Estimated by a model fitted to DFT

[ML-predicted r2SCAN+rVV10] Fm-3m Pd(111) on F-43m GaAs(111)B (remark: this method failed a lab check: work of separation): work of separation (WoS) = 2.7 J m⁻²